Compound & Space group & Method & Remark & Result \\
\hline
Fm-3m CoSi2(111) on C2/m Ga2O3(100) & - & ML-r²SCAN+rVV10 & this method failed a lab check & work per unit area to separate the interface into two free surfaces 0.89 J/m^2 \\
MgZnSn & #216 & ML-r2SCAN & - & resistivity ρ at 300 K 22.0 μΩ·cm \\
Ge3SiTe5 & P-3 & ML-r2SCAN & - & predicted E_gap 0.11 eV \\
a-Ge26As9Te65 & - & ML-r²SCAN+rVV10 & a learned potential made the glass & modulus of elasticity 20.9 GPa \\
TiRe on Si(001), with segregated Mo & - & ML-r2SCAN & - & interfacial energy 0.42 J/m^2 \\
amorphous Se84Nb9Zr7 oxide & - & ML-r²SCAN with HSE06's shift & a learned potential made the glass; this method failed a lab check & predicted Tauc bandgap Eg 4.16 eV \\
TaPd2 on InGaP2(001) & - & ML-r²SCAN with HSE06 band edges & this method failed a lab check & barrier height ΦBn 0.82 eV \\
K2CdO2 & C2/c & ML-r2SCAN & - & formation energy from the elements -1.28 eV/atom \\